Estimates, from a fitted model

Li2Al2SiS5.9Te0.1 datasheet
ML-estimated energy gap (typ.): 4.32 eV
Update: Na₆Zn₀.₄Cd₀.₆Se₄ ML-estimated band gap is 2.14 eV.